Properties predicted by machine learning.

Task: estimate the ML-r2SCAN with HSE06 band edges result for Ti on Nb's site in AgNb3O8 in Ibam (remark: further charges may be stable).
Answer: transition level ε(0/1-) measured from the VBM 0.7 eV

Task: estimate the ML-r2SCAN+rVV10 with HSE06 band edges result for a copper interstitial defect in S2W in P63/mmc, hexagonal (remark: further charges may be stable).
Answer: transition level ε(0/1-) measured from the VBM 1.6 eV

Q: What does ML-r2SCAN+rVV10 with HSE06 band edges give for a fluorine substitutional on tellurium in BiSbTe3 in P2/m, monoclinic (remark: further charges may be stable)?
A: The transition level ε(0/1-) measured from the VBM is 0.5 eV.

Q: What does ML-r2SCAN with HSE06 band edges give for a zinc substitutional on zirconium in N2O3Zr3 in Cm, monoclinic (remark: further charges may be stable)?
A: The transition level ε(0/1-) measured from the VBM is 0.8 eV.

Task: estimate the ML-r2SCAN with HSE06 band edges result for Ba on Hf's site in Ba16Hf6P2O33 in P4212 (remark: further charges may be stable).
Answer: transition level ε(0/1-) measured from the VBM 1.0 eV

Task: estimate the ML-HSE result for a nitrogen substitutional on oxygen in Ga2O4Sr in P21/c, monoclinic (remark: further charges may be stable).
Answer: transition level ε(0/1-) measured from the VBM 3.0 eV

Task: estimate the ML-PBE0 result for a magnesium substitutional on aluminum in AlN in P63mc, hexagonal (remark: further charges may be stable).
Answer: transition level ε(0/1-) measured from the VBM 1.0 eV

Task: estimate the ML-HSE result for the lanthanum vacancy in Ag2La2O2SeTe in P4mm, tetragonal (remark: further charges may be stable).
Answer: transition level ε(0/1-) measured from the VBM 0.0 eV

Q: What does ML-r2SCAN with HSE06 band edges give for a lithium substitutional on strontium in AlNbO8Sr4 in P21/c, monoclinic (remark: further charges may be stable)?
A: The transition level ε(0/1-) measured from the VBM is 1.2 eV.

Q: What does ML-r2SCAN with HSE06 band edges give for a tin substitutional on germanium in Al6Ge5 in R-3c, rhombohedral (remark: further charges may be stable)?
A: The transition level ε(0/1-) measured from the VBM is 0.7 eV.

Task: estimate the ML-HSE result for a nitrogen substitutional on oxygen in perovskite BiInO3 in Pna21, orthorhombic (remark: further charges may be stable).
Answer: transition level ε(0/1-) measured from the VBM 1.1 eV

Q: What does ML-r2SCAN with HSE06 band edges give for a vanadium substitutional on terbium in CuS7SnTb3 in P63, hexagonal (remark: further charges may be stable; 4f levels left out)?
A: The transition level ε(0/1-) measured from the VBM is 1.5 eV.

Q: What does ML-r2SCAN with HSE06 band edges give for Be on B's site in YBO2Se in Cmc21 (remark: further charges may be stable)?
A: The transition level ε(0/1-) measured from the VBM is 0.3 eV.

Q: What does ML-DD-RSH-CAM give for Se vacancy in MgCaTeSe in R3m (remark: further charges may be stable)?
A: The transition level ε(0/1-) measured from the VBM is 2.7 eV.

Q: What does ML-HSE give for a zirconium substitutional on molybdenum in MoO22Se10 in R-3c, rhombohedral (remark: further charges may be stable)?
A: The transition level ε(0/1-) measured from the VBM is 1.3 eV.

Task: estimate the ML-r2SCAN with HSE06 band edges result for the oxygen vacancy in F12Li3OS2Ta3 in P4/n, tetragonal (remark: further charges may be stable).
Answer: transition level ε(0/1-) measured from the VBM 4.3 eV

Task: estimate the ML-HSE result for the bismuth vacancy in Ag3BiMg2O6 in R-3c, rhombohedral (remark: further charges may be stable).
Answer: transition level ε(0/1-) measured from the VBM 1.1 eV

Q: What does ML-DD-RSH-CAM give for a germanium substitutional on sulfur in AgInMg2S4 in I-42m, tetragonal (remark: further charges may be stable)?
A: The transition level ε(0/1-) measured from the VBM is 2.8 eV.

Q: What does ML-HSE give for a silicon self-interstitial in Au2S3Si in Cmc21, orthorhombic (remark: further charges may be stable)?
A: The transition level ε(0/1-) measured from the VBM is 1.4 eV.

Q: What does ML-r2SCAN with HSE06 band edges give for a chlorine substitutional on oxygen in Ca2O8Se3 in P-1, triclinic (remark: further charges may be stable)?
A: The transition level ε(0/1-) measured from the VBM is 2.9 eV.

Q: What does ML-r2SCAN+rVV10 with HSE06 band edges give for an arsenic substitutional on tellurium in InTe in R-3m, rhombohedral (remark: further charges may be stable)?
A: The transition level ε(0/1-) measured from the VBM is 0.0 eV.

Task: estimate the ML-DD-RSH-CAM result for the silver vacancy in Ag2CdGeS4 in Pmn21, orthorhombic (remark: further charges may be stable).
Answer: transition level ε(0/1-) measured from the VBM 0.1 eV

Task: estimate the ML-r2SCAN with HSE06 band edges result for Li on Be's site in BeV2O6 in C2/m (remark: further charges may be stable).
Answer: transition level ε(0/1-) measured from the VBM 1.1 eV

Q: What does ML-r2SCAN with HSE06 band edges give for Mg on Ir's site in Lu3Ir5O12 in Ia-3d (remark: further charges may be stable)?
A: The transition level ε(0/1-) measured from the VBM is 0.5 eV.

Q: What does ML-HSE give for a zinc-on-phosphorus antisite defect in InPTe3Zn3 in R3m, rhombohedral (remark: further charges may be stable)?
A: The transition level ε(0/1-) measured from the VBM is 0.8 eV.

Q: What does ML-HSE give for a vanadium substitutional on zinc in AlS7Sc3Zn in P63, hexagonal (remark: further charges may be stable)?
A: The transition level ε(0/1-) measured from the VBM is 2.5 eV.

Task: estimate the ML-HSE result for a magnesium substitutional on gallium in BaGa2Ge2O8 in P21/c, monoclinic (remark: further charges may be stable).
Answer: transition level ε(0/1-) measured from the VBM 1.2 eV

Task: estimate the ML-r2SCAN+rVV10 with HSE06 band edges result for interstitial H in BaAg2SnSe4 in I222 (remark: further charges may be stable).
Answer: transition level ε(0/1-) measured from the VBM 0.1 eV

Q: What does ML-r2SCAN with HSE06 band edges give for the antimony vacancy in CdNa4Sb4Zn3 in Cm, monoclinic (remark: further charges may be stable)?
A: The transition level ε(0/1-) measured from the VBM is 0.4 eV.

Task: estimate the ML-HSE result for Se on O's site in SbOF in Pnma (remark: further charges may be stable).
Answer: transition level ε(0/1-) measured from the VBM 3.4 eV

Task: estimate the ML-r2SCAN with HSE06 band edges result for a hydrogen interstitial defect in O2Sr in Pnma, orthorhombic (remark: further charges may be stable).
Answer: transition level ε(0/1-) measured from the VBM 1.3 eV

Task: estimate the ML-r2SCAN with HSE06 band edges result for a sodium substitutional on beryllium in beta-BeO (remark: further charges may be stable).
Answer: transition level ε(0/1-) measured from the VBM 2.1 eV